1. La4MoSb [C2/c]: ML-r²SCAN 66 component of the elastic stiffness tensor in Voigt notation 19.3 GPa
2. CaIrPtGe2 [P4/nmm]: ML-r²SCAN 700–1350 nm absorption cross section per volume of a sphere in water in the small-particle limit 5.08 μm²/μm³